A machine-learned model estimated all of the following values to approximate the stated functional; they are not calculations or measurements. Some random noise has been added.

When a film of Pb(111) on CaMoO4(112) (scheelite structure) with an amount of C equivalent to 1/3 ML at the interface (remark: not checked against measurements) is treated with estimated r2SCAN, the relaxed separation energy per unit area is 0.0 J/m2.
In estimated r2SCAN+rVV10, the work of separation (relaxed, with the impurity staying on whichever surface gives the lower energy) associated with a film of W(110) on rock salt-type NbN(110) with Al at 6.1 atoms per nm² at the interface (remark: this method has passed no lab check, and failed one on pairs that react) is 4.0 J/m².
Estimated HSE06 predicts the pair binding strength (energy by which the neutral pair lies below its separate neutral constituents) for SiGe (F-43m) with the Ni_Ge substitutional defect sitting right next to an interstitial Fe atom to be 2.0 eV.
For the Sc_i defect in the interfacial region of Pt2Ge (Fe2P type)/Si(001) (remark: an idealized interface), we find the estimated r2SCAN dopant segregation energy (best interface site relative to the semiconductor interior, negative if the interface is preferred) to be -3.3 eV.
The short answer is that the estimated HSE06 pair binding energy (neutral charge states, negative if unbound) for a defect pair in 4H-SiC with the F interstitial next to a single Ti atom replacing Si is 1.77 eV.
Question: For the nearest-neighbour configuration of Cu substituting for Zn and an interstitial Cl atom in ZnSe (F-43m), what is the neutral complex binding energy in estimated HSE06? Answer: 1.0 eV.
